Machine-learning estimates, not calculations

{"compound": "GaAs", "system": "As antisite on the Ga site next to substitutional La on the Ga site", "method": "ML-predicted hybrid DFT (HSE06)", "binding energy (positive if they attract) (As_Ga(+1) + La_Ga(0) → As_Ga–La_Ga(+1)) [eV]": 0.17}
{"compound": "AlN", "system": "substitutional As on the N site next to substitutional Ca on the Al site", "method": "surrogate hybrid DFT (HSE06)", "binding energy (positive if they attract) (between neutral defects) [eV]": 1.04}